Calculated results with some random noise added

approximate HSE06 predicts that a C atom occupying an Al site next to Ge in place of one Al atom in alpha-Al2O3 (remark: C_Al–Ge_Al(-4) can rearrange into a lower defect; C_Al–Ge_Al(-4) has rearranged away from the named sites; the host may rearrange around C_Al–Ge_Al(-4); C_Al–Ge_Al(-4) may not be converged; C_Al–Ge_Al(-6) has rearranged away from the named sites; some electrons of C_Al–Ge_Al(-6) may be the host's own; C_Al–Ge_Al(-6) may not be converged) has a (-4/-6) level measured from the valence band maximum of 7.53 eV. approximate HSE06 predicts that the Ca_Hf-Nb_Hf pair in monoclinic HfO2 (P21/c) has a binding energy (positive if they attract) (Ca_Hf(-2) + Nb_Hf(0) → Ca_Hf–Nb_Hf(-2)) of 0.19 eV. approximate HSE06 gives gold on the silicon site next to substitutional carbon on the silicon sublattice in silicon a pair binding energy for a Fermi level at the valence band's top of 0.58 eV. approximate HSE06 predicts that zinc on the indium site beside magnesium replacing an indium atom in bixbyite In2O3 (Ia-3) (remark: the host may rearrange around Mg_In–Zn_In(+1)) has a +1/0 thermodynamic level (from VBM) of 0.19 eV. approximate HSE06 gives lithium replacing a gallium atom next to a scandium atom occupying a gallium site in wurtzite GaN (P63mc) a location of ε(-1/-2) above the valence band edge of 1.23 eV. approximate HSE06 gives the O monovacancy and Cl on the O sublattice side by side in monoclinic ZrO2 an energy of the -1/-2 transition above the valence band top of 5.05 eV. approximate HSE06 predicts that a single Ti atom replacing Si and a single O atom replacing C on neighbouring sites in 4H-SiC has a E_B (neutral) of 1.35 eV. approximate HSE06 predicts that Al on Zr's site next to Ti on Hf's site in Hf0.5Zr0.5O2 in hafnia's polar orthorhombic form, with Hf and Zr in alternate (001) planes (remark: the host may rearrange around Al_Zr–Ti_Hf(+1)) has a transition level above valence band (+1/0) of 0.32 eV.